# Approximate values from a learned model

We ran ML-HSE06+SOC on the junction between AlGaAs (25% Al) and InGaAs (43.75% In) on a (001) GaAs substrate and found that its predicted energy gap of the second layer is 0.8 eV.
When Tl2Ca2NpAs6 in C2/m is calculated with ML-r2SCAN shifted to the HSE06 gap, the predicted energy difference ΔE (absorption onset minus band gap) is 0.28 eV.